| compound | symmetry | theory | remark | result |
|---|---|---|---|---|
| Hf10ZnNi4Sb3Pd36 | P3m1, #156 | ML-r2SCAN | - | estimated Eg 0.00 eV |
| amorphous Si52Ti24Ni24 oxynitride with 15% N | - | ML-r2SCAN+rVV10 | a learned potential made the glass | mass density (ρ) 3.22 g/cm³ |
| TiCu/4H-SiC(000-1) stack | - | ML-r2SCAN with HSE06 band edges | this method failed a lab check | electron Schottky barrier 1.04 eV |
| HfNiRhSn | F-43m, #216 | ML-r2SCAN | - | K0 179 GPa |